Estimates from a network trained on simulations for possibly hypothetical materials (not calculations)

ML-HSE06 hybrid DFT run on amorphous As0.69Se0.31 (remark: a learned potential made the glass) finished: predicted gap without tail states = 1.9 eV
ML-r2SCAN+rVV10 with HSE06 band edges run on PtS(110) [P42/mmc]/La2O3(0001) [P-3m1] heterointerface finished: valence offset (film less substrate) = 1.7 eV